Task: estimate the ML-r2SCAN meta-GGA result for ZrPt$_2$Ga$_2$ in No. 139.
Answer: bulk modulus 167 GPa